Properties predicted by machine learning

ML-RPBE run on tetragonal N4 Pt5 [I4/mmm], (1 0 2) surface plane finished: OOH adsorption energy (RPBE) = 3.54 eV